Predictions of a model fitted to DFT for possibly hypothetical materials (not simulated directly)

the KTaO3/Ba0.5Pb0.5SnO3 heterojunction grown on KNb0.75Sb0.25O3(001) was studied in an ML model of a dielectric-dependent hybrid + spin-orbit coupling (remark: this method failed a lab check), where its conduction band offset ΔE_c (positive if lower in KTaO3) equals -0.31 eV.
Within ML-r2SCAN+rVV10, the 1L MoSi2N4/Ru(0001) interface is found to have a W_ad (unrelaxed) of 0.50 J/m2.
Within ML-r2SCAN with HSE06 band edges, NbSn2/F-terminated diamond(110) (remark: this method failed a lab check) is found to have an n-type Schottky barrier of 0.76 eV.
Within ML-r2SCAN, MgDy2S4 in I-42d, #122 is found to have a formation energy from the elements of -2.13 eV per atom.